Estimates from a network trained on simulations for known or invented materials (not first-principles results):

an ML model of the bands' velocities (r2SCAN, with PBEsol's spin-orbit correction) run on Y8Ir7Rh (Pm-3m) finished: ħω_p (r²SCAN) = 4.0 eV
ML-DFT-r2SCAN run on AlIn on amorphous HfO2 with 7 O/nm² between them (remark: a learned potential made the glass) finished: rigid work of separation = 3.6 J/m2
ML-DFT-HSE06 run on KNaGd2O4 (I-4) finished: estimated bandgap energy = 4.9 eV
ML-r2SCAN with HSE06 band edges run on NbRh contact on 3C-SiC(110) (remark: this method failed a lab check) finished: n-type Schottky barrier = 0.6 eV